| compound | space group | case | theory | remark | result |
|---|---|---|---|---|---|
| Fe3Al2O2N | P-3m1 | - | ML-r2SCAN+U | - | predicted E_gap 0.00 eV |
| Al2SnO4F2 | Pnma | (100) surface, from the bulk band edges | ML-hybrid DFT (HSE06) | - | IP 10.08 eV |
| amorphous Mo51Sr49 oxide | - | - | ML-r2SCAN+rVV10 | a learned potential made the glass | ΔE_f -2.81 eV per atom |
| (110) Tl2LaYS4 surface | P2/m | - | ML-r2SCAN+rVV10 | - | IP 4.99 eV |